Compound	Symmetry	Method	Bulk over shear modulus
Ta2O3(TeO3)2	P21/c	ML-r²SCAN	1.41
tetragonal Au2 Sr1 Y1	P4/mmm	ML-r²SCAN	2.57
tetragonal Cd1 Pd2 S4 Sn1	I-42m	ML-r²SCAN	5.12
orthorhombic Mo1 Te3 Y4	Cmmm	ML-r²SCAN+rVV10	1.78